Estimates only: a machine-learned model predicted what each named method would give, and no value below is a calculation or measurement. Some random noise has been added.

The short answer is that the surrogate HSE06 pair binding strength (energy by which the neutral pair lies below its separate neutral constituents) for quartz-type GeO2 with one Bi atom in place of a host O atom sitting right next to the Ca_Ge substitutional defect is about 5.50 eV.
With surrogate r2SCAN, the dopant segregation energy for an interface between Lu3Si5 and Si(111) containing an extra Sc atom between lattice sites (remark: an idealized interface) is -0.21 eV.
Evaluating the neutral binding energy (referenced to the two isolated neutral defects, positive if pairing is favoured) for a complex of Nb substituting for B and a single Bi atom replacing B at nearest-neighbour separation in bulk hexagonal BN with surrogate HSE06 gives 1.6 eV.
Checked the surrogate HSE06 pair binding energy for substitutional P on the Si site immediately neighbouring one W atom in place of a host Ge atom in SiGe (remark: all defects neutral) and got 1.4 eV.
Property: segregation energy per dopant atom; system: the Se-on-Si substitution sitting between the Ir (fcc) film and the Si(110) surface (remark: an idealized interface); surrogate r2SCAN value: -2.3 eV.
Evaluating the best-site segregation energy (interface minus semiconductor interior) for an interstitial Mn atom at the Ge(110) face beneath a layer of Hf (remark: an idealized interface) with surrogate r2SCAN gives -2.6 eV.
Applied to one B atom in an interstitial position taken up by the V_B defect in zinc-blende BAs, surrogate HSE06 gives the pair binding energy (energy of the isolated neutral defects minus that of the neutral pair) as 5.9 eV.
Using surrogate r2SCAN, we find that the interfacial work of separation for the TiN(001)-on-anti-CdI2-type Ta2C(01-12) interface carrying a sheet density of 7.4e14 Cl atoms per cm² (remark: not checked against measurements) is about 0.5 J/m2.
Entry for the nearest-neighbour pair of Nb at an interstitial site and one Bi atom in place of a host Si atom in SiGe: surrogate HSE06 neutral binding energy (referenced to the two isolated neutral defects, positive if pairing is favoured) = about -0.4 eV.
The surrogate r2SCAN+rVV10 result for the relaxed film-substrate work of separation of the Al(001)-on-MgB2(10-11) (aluminium diboride structure) interface carrying B at an areal density of 7.4 nm^-2 (remark: this method has passed no lab check, and failed one on pairs that react) is 2.1 J/m2.
Within the surrogate HSE06 approximation, the overall cluster binding energy (all species neutral, positive when more stable than the fully separated parts) for a complex of one vacancy and two Ga and one Zn on adjoining lattice sites in silicon takes the value about 4.6 eV.
